Q: What does ML-DFT-r2SCAN give for the (101) facet of NiLuGe2 (P4/nmm)?
A: The WF is 4.42 eV.

Task: estimate the ML-DFT-r2SCAN result for the (10-10) surface of Y6MnSb2 (P-62m).
Answer: WF 3.14 eV

Q: What does ML-DFT-r2SCAN give for the (103) surface of HfNb4Cr (Pmma)?
A: The WF is 4.05 eV.

Task: estimate the ML-DFT-r2SCAN result for the (102) facet of GaRh3Cu4 (P4/mmm).
Answer: WF 4.79 eV